# Approximate values from a learned model for known or invented materials (not simulated directly)

ML-r²SCAN run on ordered K0.25Li0.75La2AgO4 in Pnma, (101) facet finished: VBM depth below vacuum = 4.2 eV
ML-r2SCAN+rVV10 run on BeSnSe2 in Pnma, (001) facet finished: VBM depth below vacuum = 5.3 eV
ML-r2SCAN+rVV10 run on ordered ReSe0.5Te1.5 in Imm2, (110) facet finished: VBM depth below vacuum = 4.7 eV
ML-r²SCAN run on BaSnO2Te in P1, (011) facet finished: VBM depth below vacuum = 4.6 eV